Approximate values: calculated results with some random noise added.

Using approximate DFT-HSE06, we find that the metastable (+3/+2) CTL above the VBM for the H$_{i}$-N$_{O}$ associate in C-type scandium oxide is 1.1 eV.
The metastable (0/-1) CTL above the VBM for interstitial F next to interstitial F in α-quartz SiO2 (P3221) (remark: the host may rearrange around F_i–F_i(0)), according to approximate DFT-HSE06, is 4.20 eV.
The entry for the Sn$_{Ga}$-S$_{As}$ associate in zinc-blende gallium arsenide records the approximate DFT-r2SCAN metastable (+2/+1) CTL above the VBM as 0.9 eV.
Here the metastable (+4/+3) CTL above the VBM for the Y$_{Hf}$-C$_{O}$ associate in hafnium oxide (No. 29) (remark: the host may rearrange around C_O–Y_Hf(+3)) is given by approximate DFT-r2SCAN as about 1.51 eV.
For a system consisting of Ca on Ga's site next to N on O's site in beta-Ga2O3 (C2/m), the approximate DFT-HSE06 metastable (0/-1) CTL above the VBM is 2.13 eV.
What does approximate PBE0 give for the metastable (-2/-3) CTL above the VBM of Al on Mg's site next to B on Mg's site in MgO (Fm-3m) (remark: Al_Mg–B_Mg(-3) can rearrange into a lower defect; Al_Mg–B_Mg(-3) has rearranged away from the named sites; the host may rearrange around Al_Mg–B_Mg(-3); some electrons of Al_Mg–B_Mg(-3) may be the host's own; Al_Mg–B_Mg can rearrange into a lower defect)? about 6.78 eV.
Turning to the Sr$_{Hf}$-C$_{O}$ associate in ferroelectric orthorhombic hafnium oxide, the approximate DFT-r2SCAN metastable (+2/+1) CTL above the VBM amounts to about 2.3 eV.
The approximate DFT-r2SCAN data give the metastable (+2/+1) CTL above the VBM for the H$_{i}$-H$_{i}$ associate in zirconium silicate (No. 141) as 4.21 eV.
For the H$_{i}$-Si$_{Sc}$ associate in bixbyite scandium oxide, the metastable (+2/+1) CTL above the VBM at the approximate DFT-HSE06 level of theory is 4.7 eV.
If approximate DFT-r2SCAN is used for the N$_{i}$-F$_{O}$ associate in monoclinic hafnium oxide (No. 14) (remark: F_O–N_i can rearrange into a lower defect), the resulting metastable (+2/+1) CTL above the VBM is about 1.06 eV.
For the Si$_{C}$-Al$_{C}$ associate in diamond (carbon), approximate DFT-HSE06 gives the metastable (-1/-2) CTL above the VBM as 5.3 eV.
[approximate DFT-r2SCAN] The metastable (0/-1) CTL above the VBM for Hf on Zr's site next to N on O's site in monoclinic ZrO2 (P21/c) is about 0.74 eV.
The approximate DFT-r2SCAN functional places the metastable (0/-1) CTL above the VBM for the Sc$_{Hf}$-Sc$_{Hf}$ associate in monoclinic hafnium oxide at about 0.37 eV.
